Surrogate-model predictions

formula  theory  remark  work of separation [J m⁻²]
P-6m2 TaN(10-10) on I4/mcm Nb5Si3(100)  estimated r²SCAN+rVV10  -  2.57
cubic BaF2(110)/trigonal BaMg2Bi2(0001)  estimated r²SCAN+rVV10  -  0.79
P4/mmm NbRu(110) on R-3c CaCO3(0001)  estimated r²SCAN+rVV10  this method failed a lab check: work of separation  1.13
orthorhombic VB(010)/rhombohedral TlBiTe2(10-14)  estimated r²SCAN+rVV10  this method failed a lab check: work of separation  2.44
MAX-phase Ti2AlN(0001)/tetragonal BaNb7O9(001)  estimated r²SCAN+rVV10  -  2.39
P42/n Zr3Ge(100) on Im-3m Li(100)  estimated r²SCAN+rVV10  -  1.82
Pnma SrY2O4(100) on P4/nmm BaHBr(001)  estimated r²SCAN+rVV10  -  0.3
I4/mcm Cr5B3(001) on Pm-3m LaAlO3(100)  estimated r²SCAN+rVV10  this method failed a lab check: work of separation  2.73